Surrogate-model predictions

At the estimated HSE06 level, the 1NN complex of the Be_Ga substitutional defect with an interstitial H atom in zinc-blende GaAs (F-43m) (remark: shallow levels aren't counted) shows a thermodynamic charge transition level (0/-2) from the valence band of 1.34 eV. According to ML-predicted HSE06, interstitial Co as a nearest neighbour of Te on the O sublattice in polar orthorhombic HfO2 (Pca21) (remark: shallow levels aren't counted) has a transition level above valence band (+7/+5) of 0.68 eV. According to ML-predicted HSE06, Al on the Si sublattice and a vacant Hf site side by side in hafnon, HfSiO4 (remark: shallow levels aren't counted) has a transition level above valence band (-1/-3) of 2.05 eV. According to ML-HSE06, interstitial Co next to interstitial N in β-Ga2O3 (C2/m) (remark: shallow levels aren't counted) has a +2/+1 charge-state transition energy above the VBM of 1.91 eV. At the surrogate HSE06 level, substitutional Sc on the Si site adjacent to the B-on-Si substitution in α-quartz SiO2 (remark: shallow levels aren't counted) shows an energy of the 0/-1 transition above the valence band top of 1.93 eV. According to surrogate HSE06, the Be_Si-Zn_Si pair in diamond cubic Si (Fd-3m) (remark: shallow levels aren't counted) has a -1/-2 level relative to the VBM of 0.58 eV. At the ML-predicted HSE06 level, Mg on Si's site next to Si on C's site in 4H-SiC (remark: shallow levels aren't counted) shows a E(-1/-2) − E_VBM of 2.17 eV. At the estimated HSE06 level, As replacing a N atom paired with Li in place of one B atom in c-BN (remark: shallow levels aren't counted) shows a thermodynamic 0/-1 level above the valence band of 2.5 eV.